Learned estimates of DFT results for known or invented materials (not simulated directly):

VK3O3S [P21/m, monoclinic], Mn(V) by ML-r2SCAN with HSE06 band edges (remark: further charges may be stable) -> (0/-1) thermodynamic transition level above the valence band edge 3.22 eV
ScZrTb [Cmcm, orthorhombic] by ML-r2SCAN meta-GGA -> shear modulus of elasticity 33.6 GPa
Zr4Se3S5 [R3m, rhombohedral] by ML-r2SCAN and r2SCAN+rVV10 -> high-frequency dielectric constant 9.1
Au4Sr3Sb2 [C2/m, monoclinic], (010)-oriented surface by ML-r2SCAN+rVV10 -> E_surf 0.95 J/m²
interface between tungsten (110) and carbon (111) (diamond type) by ML-r2SCAN+rVV10 (remark: this method failed a lab check) -> ideal work of separation 2.99 J/m²
M-neodymium orthotantalate, T/K = 300 by ML-r2SCAN meta-GGA -> kL (no isotope scattering) 4.5 W m⁻¹ K⁻¹
zirconium phosphorus oxide glass (Zr0.8P0.2O2.1) by ML-r2SCAN with HSE06's shift (remark: a learned potential made the glass; this method failed a lab check) -> predicted Tauc-plot optical bandgap 5.22 eV
amorphous C55Zn28Si17 oxide by ML-r2SCAN+rVV10 (remark: a learned potential made the glass) -> gravimetric density 3.28 g/cm³
Zn2LiCsH6 [C2/c, monoclinic] by ML-HSE06 hybrid DFT -> predicted energy gap 4.49 eV
In2Sb3Te3Se3 [Amm2] by ML-HSE06 hybrid DFT -> formation energy per atom -0.29 eV per atom
amorphous Si77Ba23 oxide by ML-r2SCAN with HSE06's shift (remark: a learned potential made the glass; this method failed a lab check) -> predicted Tauc-plot optical bandgap 6.34 eV
lanthanum oxyorthosilicate (010)/tin dioxide (110) junction by ML-r2SCAN+rVV10 (remark: this method failed a lab check) -> ideal work of separation 1.28 J/m²
Si-Ga-S-Ge glass (25 at.% Ga, 25 at.% S and 23 at.% Ge, balance Si) by an ML model of a learned potential -> specific mass 3.84 g/cm³
silicon disulfide (010)/sodium yttrium sulfide (0001) junction, fit 3 by ML-r2SCAN+rVV10 (remark: this method failed a lab check) -> ideal work of separation 0.19 J/m²
Ba7LaNb15TcO48 [P3] by ML-r2SCAN meta-GGA -> B0 84 GPa
NiGa8In2Y4La [C2/m, monoclinic] by ML-DFT (PBEsol) -> B0 78 GPa
Al0.3125Ga0.6875As0.875Sb0.125/gallium arsenide heterojunction (substrate: Al0.75Ga0.25As(001)) by ML-HSE06+SOC (remark: this method failed a lab check) -> conduction band offset Ec(GaAs) − Ec(Al0.3125Ga0.6875As0.875Sb0.125) -0.24 eV
WB6C6N6 [R-3, rhombohedral] by ML-r2SCAN meta-GGA -> formation energy per atom -0.58 eV per atom
barium gallate (BaGa2O4) [Fd-3m, cubic] by ML-r2SCAN meta-GGA -> static dielectric constant ε0 16.6
Ta [Im-3m], dilute P solute by ML-r2SCAN meta-GGA -> solution enthalpy referenced to the pure solute element -0.73 eV
SiMgBON glass (33.8 at.% Si, 2.3 at.% Mg, 1.9 at.% B, 40.3 at.% O and 21.7 at.% N) by ML-r2SCAN+rVV10 (remark: a learned potential made the glass) -> energy of formation -2.18 eV per atom
Ce3In8Ag3S12 [P21/c] by ML-r2SCAN and PBEsol+U -> static dielectric constant ε0 40.9
CaMn3Cd2Se6 [P-4m2] by ML-r2SCAN meta-GGA -> clamped-ion permittivity ε∞ computed with the r2SCAN functional 5.43
In2MgAs2 [R-3m, rhombohedral], migration of the magnesium vacancy, ion charge: 3, path: the easiest by ML-HSE06 on a learned potential's paths -> activation energy for migration 1.19 eV